Estimates for ideal, clean interfaces

Task: estimate the ML-estimated r²SCAN+rVV10 result for an YCo5(0001)/AlInN2(110) [wurtzite (10-10)] junction (remark: this method failed a lab check: work of separation).
Answer: work of separation 2.38 J/m²

Q: What does ML-estimated r²SCAN+rVV10 give for a VIr3(100)/BeO(10-10) junction (remark: this method failed a lab check: work of separation)?
A: The work of separation is 1.73 J/m².

Q: What does ML-estimated r²SCAN+rVV10 give for a Ru7B3(11-20)/TiTc(110) junction?
A: The work of separation is 5.3 J/m².

Task: estimate the ML-estimated r²SCAN+rVV10 result for a Cu2HgSiTe4(001)/Cu2CdGeTe4(001) junction.
Answer: work of separation 0.6 J/m²

Q: What does ML-estimated r²SCAN+rVV10 give for Fm-3m RbF(100) on P21/c NdS2(010)?
A: The work of separation is 0.57 J/m².

Task: estimate the ML-estimated r²SCAN+rVV10 result for a CuS(0001)/CuGaS2(101) junction (remark: this method failed a lab check: work of separation).
Answer: work of separation 0.99 J/m²

Q: What does ML-estimated r²SCAN+rVV10 give for a Mg(10-10)/Sn(100) junction?
A: The work of separation is 1.25 J/m².

Task: estimate the ML-estimated r²SCAN+rVV10 result for a TiB(001)/Cd(0001) junction.
Answer: work of separation 2.11 J/m²

Q: What does ML-estimated r²SCAN+rVV10 give for I4/mmm MoSi2(101) on P4/mmm BaNb4O6(001)?
A: The work of separation is 1.52 J/m².

Task: estimate the ML-estimated r²SCAN+rVV10 result for P4/mmm MnPt(110) on Pnma TiSi(210).
Answer: work of separation 3.34 J/m²

Q: What does ML-estimated r²SCAN+rVV10 give for a Pd(100)/BeTe(100) junction (remark: this method failed a lab check: work of separation)?
A: The work of separation is 2.8 J/m².

Q: What does ML-estimated r²SCAN+rVV10 give for Fm-3m Pt(111) on Pm-3m Cu3Au(100)?
A: The work of separation is 4.03 J/m².

Q: What does ML-estimated r²SCAN+rVV10 give for an α-W(110)/Hf2Si(211) junction?
A: The work of separation is 5.17 J/m².

Q: What does ML-estimated r²SCAN+rVV10 give for a MnPd(110)/CoSi2(111) junction?
A: The work of separation is 3.17 J/m².

Q: What does ML-estimated r²SCAN+rVV10 give for a CuAl2(110)/PrOBr(001) junction (remark: this method failed a lab check: work of separation)?
A: The work of separation is 0.29 J/m².

Task: estimate the ML-estimated r²SCAN+rVV10 result for P21/m HfTe3(001) on Fm-3m CaS(100) (remark: this method failed a lab check: work of separation).
Answer: work of separation 0.42 J/m²

Task: estimate the ML-estimated r²SCAN+rVV10 result for an Y2MoO6(010)/KF(100) junction.
Answer: work of separation 0.69 J/m²

Q: What does ML-estimated r²SCAN+rVV10 give for P63/mmc Cd(0001) on P63/mmc RhTe(10-10)?
A: The work of separation is 1.01 J/m².

Task: estimate the ML-estimated r²SCAN+rVV10 result for P63/mmc Ta3AlC2(0001) on P4/mmm TaRu(110).
Answer: work of separation 5.44 J/m²

Task: estimate the ML-estimated r²SCAN+rVV10 result for a Ti3InN(100)/NaO(10-10) junction (remark: this method failed a lab check: work of separation).
Answer: work of separation 4.35 J/m²

Task: estimate the ML-estimated r²SCAN+rVV10 result for a MnTiO3(01-12)/perovskite CaSnO3(100) junction.
Answer: work of separation 1.72 J/m²

Q: What does ML-estimated r²SCAN+rVV10 give for a TbMg(100)/Th(100) junction?
A: The work of separation is 2.05 J/m².

Task: estimate the ML-estimated r²SCAN+rVV10 result for a Sn(100)/AlTi4N3(0001) junction.
Answer: work of separation 3.46 J/m²

Q: What does ML-estimated r²SCAN+rVV10 give for Pm-3m ScPt3(110) on Im-3m W(100)?
A: The work of separation is 5.26 J/m².